Here, CeB66 has an ML-estimated shear modulus of 199 GPa.